# room-temperature ML-estimated index of refraction for ZnAlCrO4 [Imma, No. 74]
value = '2.06'
# room-temperature ML-estimated index of refraction for CuCSi3O9
value = '1.56'
# room-temperature ML-estimated index of refraction for Sr4Sb2O [I4/mmm, No. 139]
value = '3.12'
# room-temperature ML-estimated index of refraction for Pr3Ga5O12
value = '1.98'